Does anyone have the ML-estimated thermal conductivity λ of Ce3Fe0.1Ga1.6S5.95O1.05 handy?
It's 1.01 W/m·K.
Cd2Si displays an ML-estimated volume per atom V₀ of 21.2 Å³/atom.